These calculated values have been blurred a little, so none is exact.

The approximate DFT (r2SCAN) number for the grain-boundary segregation free energy ΔG_seg of chlorine in tungsten at 600 K is -2.56 eV.
Result for Mg3La on AlN(0001) (remark: this method failed its lab check), approximate r2SCAN with HSE06 band edges level, ΦBn: 2.69 eV.
Estimated barrier height for electrons going from Si to WO3 for the WO3(001)/Si(100) interface (approximate r2SCAN+rVV10 with HSE06 band edges): about -1.37 eV.
We consider Ti on Hf's site in HfZrO4 (Pc, an ordered alloy), for which the approximate hybrid DFT (HSE06) (-/2-) thermodynamic transition level above the valence band edge is 4.93 eV.
The approximate DFT (r2SCAN) data give the energy of segregation to the interface from within InP for In0.5Ga0.5As on InP(001) with H incorporated interstitially at the interface (at a coverage of 1.43 × 10¹⁴ atoms cm⁻²) as 0.00 eV.
If approximate DFT (r2SCAN) is used for the Si–vacancy pair moving on the Ru sublattice in hcp Ru, the resulting vacancy formation energy is 2.52 eV.
Note that the approximate HSE06 + SOC barrier height for electrons going from In0.625Al0.375As to In0.6875Al0.3125As0.625P0.375 for the In0.625Al0.375As/In0.6875Al0.3125As0.625P0.375 heterojunction, strained to InP (110) is 0.37 eV.
The approximate hybrid DFT (HSE06) number for the metastable (2-/3-) thermodynamic transition level above the valence band edge of a P vacancy defect (Vac_P) in zinc-blende GaP (remark: v_P(-3) can rearrange into a lower defect; v_P can rearrange into a lower defect; a lower state of v_P(-3) may be missing) is about 1.94 eV.
Our approximate HSE06 + SOC estimate of the barrier height for holes going from AlAs0.6875Sb0.3125 to Al0.25Ga0.75As0.75Sb0.25 for the AlAs0.6875Sb0.3125/Al0.25Ga0.75As0.75Sb0.25 heterojunction, strained to AlAs0.6875Sb0.3125 (001) is -0.26 eV.
